Estimates for ideal, clean interfaces

| crystal | method | remark | W_sep [J m⁻²] |
|---|---|---|---|
| Nb (111)/SnO2 (100) stack | surrogate r2SCAN+rVV10 | this method failed a lab check: work of separation | 4.23 |
| Co2B (110)/BaMoO4 (101) stack | surrogate r2SCAN+rVV10 | this method failed a lab check: work of separation | 1.12 |
| olivine-structured BeAl2O4 (100) covered by Ba (110) | surrogate r2SCAN+rVV10 | this method failed a lab check: a work of adhesion's change between two substrates | 2.03 |
| NdCd (111)/RbF (100) stack | surrogate r2SCAN+rVV10 | this method failed a lab check: work of separation | 0.56 |
| cubic TaN (100)/ScGe (001) stack | surrogate r2SCAN+rVV10 | - | 1.89 |
| Zr5Si3 (0001)/Hf5Si3 (0001) stack | surrogate r2SCAN+rVV10 | - | 4.66 |
| SrPd5 (0001)/Al (111) stack | surrogate r2SCAN+rVV10 | - | 4.39 |
| cubic ZnS (110)/Cu3TaS4 (110) stack | surrogate r2SCAN+rVV10 | - | 0.8 |